# Estimates from a network trained on simulations for materials that may not exist (not simulated directly)

When Ca₇MnN₆ (Pbcn) is calculated with ML-r2SCAN, the estimated band gap is 0.6 eV.

When substitutional B on the P site in Sr₂GaSiP (P2₁/m) is calculated with ML-DD-RSH-CAM (remark: further charges may be stable), the transition level above valence band (0/-1) is 0.3 eV.